Estimates, from a fitted model

For each compound: ML-estimated band gap [electron volts]; ML-estimated bulk modulus [GPa]; ML-estimated electronic dielectric constant; ML-estimated atomic volume [Å³]
Rb2Si2Hg3S8 | 2.85 23.6 4.92 26.1
CsTb0.97Lu0.03CdSe3 | 2.46 25.3 5.3 31.2
Cmc21 Ba2AsInSe5 | 2.01 39.6 7.0 29.0
Mg0.75Mn0.25SiN2 | 4.44 178 4.10 11.08
EuGeZnSe4 | 2.15 38.3 6.4 26.3
AgVNa2Se4 | 1.33 21.0 6.0 26.1
Ag0.9Na0.1Cl | 2.98 38.0 3.76 22.1
Sn6Co3Ce3B4O20 | 2.09 82 4.63 13.40
TiPr3NO9 | 3.20 116 4.22 13.05
SnSe0.97Br0.03 | 0.92 32.8 16.4 26.9
Sn0.99Pb0.01F2 (Fm-3m, No. 225) | 4.46 17.6 3.25 17.82
RbNaB2H8 | 7.05 15.9 2.33 11.65
Ca3.8Sr0.2SmB3O10 | 6.13 104 3.01 12.76
AsIrGe0.92Si0.08 | 0.86 173 18.2 16.76
MnLi3Cs6HSe5 | 2.51 19.3 4.07 31.3
AlBaBO4 | 6.29 83 2.70 14.14
BrCs2F5Sn | 4.67 16.7 2.21 23.1
Na0.92K0.08BiTe2S6 | 1.47 26.4 8.4 25.8
SnH5CI2.48Br0.52N2 | 1.70 10.1 3.98 20.3
Zn2Al0.4Ga0.6InO5 | 3.33 166 3.61 11.69
ScBO2.85S0.15 (R-3c, No. 167) | 5.17 152 3.54 10.80
K0.99Cu0.01LiZnS2 (I4/mmm, No. 139) | 3.54 38.1 4.08 20.6
In4Ba5Te4Se7 | 1.84 33.4 6.0 33.2
Cc W2V2O9 | 1.60 139 5.3 11.39
GdMn0.8Zn0.2O3 | 1.56 179 5.4 11.69
La4Te3S4 | 1.27 56 9.2 28.3
RbAg2Ta3O9 | 3.16 169 5.0 12.91
KAuBr4O12 | 2.81 20.5 3.61 16.05
Ga0.8Cd0.2N | 2.50 181 5.3 12.17
Tl4PbSe2.97O0.03 | 0.39 29.7 15.6 29.1
Ba2SmNb0.3Ta0.7O6 | 4.03 142 4.41 15.55
Cs0.9Na0.1NdZnSe3 | 2.47 25.7 5.2 30.5